Compound; Symmetry; System; Theory; Remark; Result
ScRu on InP(001); -; -; ML-r2SCAN with HSE06 band edges; this method failed a lab check; ΦBn 0.15 eV
amorphous Zn55Ge28W15Al2 oxide; -; -; ML-r2SCAN+rVV10; a learned potential made the glass; Young's modulus of elasticity 71 GPa
SrCu₂GeS₄; P3₂21; Cu-on-Ge antisite defect (Cu_Ge); ML-HSE06 hybrid DFT; further charges may be stable; ε(-1/0) − Ev 0.51 eV
VCo₂Ga/GaN(10-10) metal-semiconductor junction; -; -; ML-r2SCAN with HSE06 band edges; this method failed a lab check; ΦBn 0.80 eV
Lu12Ta3WO28; P1; -; ML-r2SCAN meta-GGA; without LO-TO splitting; highest phonon wavenumber at q = 0 (without LO–TO splitting) 831 cm-1
SrCo₆As₄; P6/mmm; -; ML-r2SCAN, quasi-harmonic to first order; -; direction-averaged linear expansion coefficient αL(300 K) computed with the r2SCAN functional 13.0 ×10⁻⁶ K⁻¹
YRuZn₄ (100); F-43m; -; ML-r2SCAN meta-GGA; -; WF 3.88 eV
Ba2CuO3; Immm; (001) surface; ML-r2SCAN+U+rVV10; -; VBM depth below vacuum 2.34 eV
SiMgScON glass (27.4 at.% Si, 5.6 at.% Mg, 4.5 at.% Sc, 53.1 at.% O and 9.4 at.% N); -; -; an ML model of a learned potential; -; mass density (ρ) 2.62 g/cc
PbGeO₃/NaNbO₃ heterostructure, strained to BiAlO₃ (001); -; -; an ML model of a dielectric-dependent hybrid+SOC; this method failed a lab check; barrier height for holes going from the first layer to the second layer 1.10 eV
ML PdSe₂/NbC(100); -; -; ML-r2SCAN+rVV10; -; unrelaxed work of separation W_sep 1.24 J m-2
Al16Zn28IrPt3; Cmce; -; ML-r2SCAN meta-GGA; -; resistivity ρ at 300 K 27.0 uOhm cm
MnO(SO3); C2/c; -; ML-r2SCAN+D4; without LO-TO splitting; highest phonon wavenumber at q = 0 (without LO–TO splitting) 1208 cm-1
Ti2VB3; I-4m2; (001) surface; ML-r2SCAN meta-GGA; -; WF 3.76 eV
TaC/Ge(100) metal-semiconductor junction; -; -; ML-r2SCAN with HSE06 band edges; this method failed a lab check; ΦBn 0.60 eV
K₄LiIn₂CuCl₁₂; C2; -; ML-r2SCAN+rVV10; -; formation enthalpy -1.78 eV per atom